| Formula | Space group | Method | Surface energy [J/m²] |
|---|---|---|---|
| (010) triclinic Rb₂Te₂O₇ surface | #2 | ML-r2SCAN+U+rVV10 | 0.39 |